ML-r2SCAN+rVV10 with HSE06 band edges gives tetragonal CdSnAs2 (101)/orthorhombic Au2O3 (010), coincidence cell 2 a VBM of CdSnAs2 relative to Au2O3 of 1.02 eV.
ML-r2SCAN+rVV10 with HSE06 band edges predicts that F-43m ZnSe(111)A on P21/c Ba2Bi2O5(10-1) has a VBM of ZnSe relative to Ba2Bi2O5 of 0.88 eV.
ML-r2SCAN+rVV10 with HSE06 band edges predicts that cubic Sc2O3 (110)/cubic GaAs (110) has a VBM of Sc2O3 relative to GaAs of -3.10 eV.
ML-r2SCAN+rVV10 with HSE06 band edges predicts that Pbcn MgTe2O5(001) on Pm-3m ScF3(110), fit 2 has a VBM of MgTe2O5 relative to ScF3 of 4.86 eV.
ML-r2SCAN+rVV10 with HSE06 band edges predicts that P63mc CuI(11-20) on R-3c AlF3(0001) has a VBM of CuI relative to AlF3 of 6.81 eV.
ML-r2SCAN+rVV10 with HSE06 band edges gives cubic PbF2 (111)/orthorhombic Ca3SiO (001) a VBM of PbF2 relative to Ca3SiO of -4.52 eV.
ML-r2SCAN+rVV10 with HSE06 band edges predicts that P21/m HfSe3(001) on P-6m2 InSe(0001) has a VBM of HfSe3 relative to InSe of -0.06 eV.
ML-r2SCAN+rVV10 with HSE06 band edges gives trigonal Rb2PtC2 (10-10)/tetragonal LaOF (001) a VBM of Rb2PtC2 relative to LaOF of 4.21 eV.
ML-r2SCAN+rVV10 with HSE06 band edges predicts that Pnma GdAlO3(100) on P21 HfZrO4(001) [ferroelectric hafnia (100)] (remark: 4f levels left out) has a VBM of GdAlO3 relative to HfZrO4 of -0.16 eV.
ML-r2SCAN+rVV10 with HSE06 band edges predicts that I4/mmm Ba4Sb2O(101) on I-42d CuInSe2(101) has a VBM of Ba4Sb2O relative to CuInSe2 of 0.62 eV.
ML-r2SCAN+rVV10 with HSE06 band edges gives tetragonal Ga2Te5 (100)/tetragonal InGaSb2 (100) [zincblende (110)] a VBM of Ga2Te5 relative to InGaSb2 of -1.01 eV.
ML-r2SCAN+rVV10 with HSE06 band edges predicts that cubic C (100)/matlockite-type BaHCl (001) has a VBM of C relative to BaHCl of -0.19 eV.
ML-r2SCAN+rVV10 with HSE06 band edges predicts that monoclinic As2Te3 (001)/rhombohedral Cs2O (0001) has a VBM of As2Te3 relative to Cs2O of -0.06 eV.
ML-r2SCAN+rVV10 with HSE06 band edges gives Pnnm CaCl2(100) on R-3c Al2O3(01-12) a VBM of CaCl2 relative to Al2O3 of 0.56 eV.
ML-r2SCAN+rVV10 with HSE06 band edges gives tetragonal CuGaSe2 (103)/orthorhombic Al4CO4 (010) a VBM of CuGaSe2 relative to Al4CO4 of 2.60 eV.
ML-r2SCAN+rVV10 with HSE06 band edges gives orthorhombic Sc2Se3 (001)/rhombohedral SrCN2 (01-12) a VBM of Sc2Se3 relative to SrCN2 of 1.25 eV.